Surrogate-model predictions

ML-estimated HSE06 predicts that the Sc_Hf substitutional defect and Be substituting for Hf on neighbouring sites in polar orthorhombic HfO2 (Pca21) has a binding energy (attraction positive) for Be_Hf(-2) + Sc_Hf(-1) → Be_Hf–Sc_Hf(-3) of -0.18 eV.
estimated HSE06 predicts that a complex of a gallium atom occupying a silicon site and a chlorine interstitial in 4H-SiC (P63mc) has a pair binding energy for a Fermi level at the valence band's top of 0.61 eV.